Neural-network predictions for possibly hypothetical materials (not simulated directly).

When amorphous titanium tantalum zinc oxide (Ta/(Ti+Ta+Zn) = 0.16, Zn/(Ti+Ta+Zn) = 0.13) is calculated with ML-r2SCAN+rVV10 (remark: a learned potential made the glass), the Young modulus is 114 GPa.
When a-Te-As-S-Ge (28 at.% As, 27 at.% S and 12 at.% Ge, balance Te) is calculated with ML-r2SCAN+rVV10 (remark: a learned potential made the glass), the Young modulus is 18.9 GPa.
When amorphous Zr65Sr31Y4 oxide is calculated with ML-r2SCAN+rVV10 (remark: a learned potential made the glass), the Young modulus is 100 GPa.
We ran ML-r2SCAN+rVV10 on Nb-Ge-As metallic glass (26 at.% Ge and 4 at.% As, balance Nb) (remark: a learned potential made the glass) and found that its Young modulus is 148 GPa.
When amorphous silicon gallium oxide (Ga/(Si+Ga) = 0.49) is calculated with ML-r2SCAN+rVV10 (remark: a learned potential made the glass), the Young modulus is 69 GPa.
We ran ML-r2SCAN+rVV10 on a-ZrAlYHfON (18.8 at.% Zr, 17.5 at.% Al, 4.4 at.% Y, 3.1 at.% Hf, 16.3 at.% O and 40 at.% N) (remark: a learned potential made the glass) and found that its Young modulus is 157 GPa.
We ran ML-r2SCAN+rVV10 on amorphous Ta43Ti42Si15 oxide (remark: a learned potential made the glass) and found that its Young modulus is 93 GPa.
When a-Si-Ge-Zr-O (cation ratio Si:Ge:Zr = 60:35:5) is calculated with ML-r2SCAN+rVV10 (remark: a learned potential made the glass), the Young modulus is 58 GPa.
When a-Te-Ge-Sb-Se (35 at.% Ge, 21 at.% Sb and 8 at.% Se, balance Te) is calculated with ML-r2SCAN+rVV10 (remark: a learned potential made the glass), the Young modulus is 28.6 GPa.
When Fe-Co-B metallic glass (7 at.% Co and 5 at.% B, balance Fe) is calculated with ML-r²SCAN (remark: a learned potential made the glass; the modulus is about 15% above a fully relaxed glass's), the Young modulus is 151 GPa.
When amorphous Zr45Th30Al25 oxide is calculated with ML-r2SCAN+rVV10 (remark: a learned potential made the glass), the Young modulus is 137 GPa.
When a-S-Si-Sn (34 at.% Si and 7 at.% Sn, balance S) is calculated with ML-r2SCAN+rVV10 (remark: a learned potential made the glass), the Young modulus is 18.1 GPa.